ML-r²SCAN+rVV10 predicts that a platinum(111)/Ti-ended titanium aluminum carbide 312 (0001) stack (remark: this method failed a lab check) has an effective work of adhesion min(W_sep, 2γ_metal) of 4.2 J m⁻².
ML-DFT-r2SCAN gives monoclinic Fr1 Gd1 O12 P4 (P2₁/c) an atomisation energy per atom of 5.6 eV atom⁻¹.
ML-r²SCAN+U gives monoclinic Ni1 O6 V2 (C2/m) a vibrational Helmholtz energy A_vib at 600 K of -28 meV atom⁻¹.
ML-DFT-r2SCAN predicts that MgBF6 (Fm-3m) has a universal elastic anisotropy index of 7.